La₂Pt₁₇ in R3̄m, #166
functional: ML-r²SCAN
volume-specific absorption cross-section σ_abs/V of a small sphere in H₂O (700–1350 nm): 3.58 μm²/μm³

Zr₄Ir₇Si₆ in P4/mmm, #123
functional: ML-r²SCAN
volume-specific absorption cross-section σ_abs/V of a small sphere in H₂O (700–1350 nm): 2.96 μm²/μm³

PaYCo₄P₄ in P4/mmm, #123
functional: ML-r²SCAN
volume-specific absorption cross-section σ_abs/V of a small sphere in H₂O (700–1350 nm): 5.59 μm²/μm³

Sr3Mg7Co4 in Pmmn
functional: ML-r²SCAN
volume-specific absorption cross-section σ_abs/V of a small sphere in H₂O (700–1350 nm): 5.07 μm²/μm³

CaAlV₂Fe₄ in Im3̄m, #229
functional: ML-r²SCAN
volume-specific absorption cross-section σ_abs/V of a small sphere in H₂O (700–1350 nm): 4.76 μm²/μm³

Y₄AgSeS₂ in P2/m, #10
functional: ML-r²SCAN
volume-specific absorption cross-section σ_abs/V of a small sphere in H₂O (700–1350 nm): 8.43 μm²/μm³

Zr₅AsS₄ in Immm, #71
functional: ML-r2SCAN+rVV10
volume-specific absorption cross-section σ_abs/V of a small sphere in H₂O (700–1350 nm): 3.53 μm²/μm³

Mg₃AgAu₂Sc₂Sn in Amm2, #38
functional: ML-r²SCAN
volume-specific absorption cross-section σ_abs/V of a small sphere in H₂O (700–1350 nm): 4.45 μm²/μm³